ML estimates for possibly hypothetical materials (not first-principles results).

ML-r²SCAN+rVV10 run on monolayer BiOCl on Cr(100) finished: rigid work of separation = 1.91 J m⁻²
ML-r²SCAN+rVV10 run on monolayer SnS2 on PtTe2 finished: rigid work of separation = 0.26 J m⁻²
ML-r²SCAN+rVV10 run on monolayer ZrNCl on TaSe2 finished: rigid work of separation = 0.23 J m⁻²
ML-r²SCAN+rVV10 run on 1L-WSSe (Se side down)/Ru(0001) interface finished: rigid work of separation = 1.27 J m⁻²
ML-r²SCAN+rVV10 run on 1L-GeSe/Zr(10-10) interface finished: rigid work of separation = 5.18 J m⁻²
ML-r²SCAN+rVV10 run on 1L-PdSe2/Cu(100) interface finished: rigid work of separation = 2.01 J m⁻²
ML-r²SCAN+rVV10 run on 1L-WS2/Cd(0001) interface finished: rigid work of separation = 0.44 J m⁻²
ML-r²SCAN+rVV10 run on monolayer PtS2 on HfN(100) finished: rigid work of separation = 2.63 J m⁻²